Estimates, from a fitted model

Each compound, then its ML-estimated band gap energy [electron volts]
CsLu0.6Y0.4Nb6Cl18 = 1.2
P63mc In0.7Ga0.3N = 1.4
Li3BAs2O8 = 5.5
KZnAsO4 = 4.9
LiSrScSi3O9 = 6.9
Co2LaO4 = 1.2
rhombohedral MgSn(NO3)2 (R-3, #148) = 4.1
Cs3La2(BO3)3 = 5.4
YC1.31N0.69 = 2.3
Cu0.97N0.03BiSeO = 0.79
RbSrFeI5 = 2.6
TiS0.4O1.6 = 1.7
Li0.78Na0.22VO3 = 2.9
RbBr3 = 2.4
Cs5AgGe2Se7 = 2.2
Bi1.5Sb0.5Te2.69Se0.31 = 0.20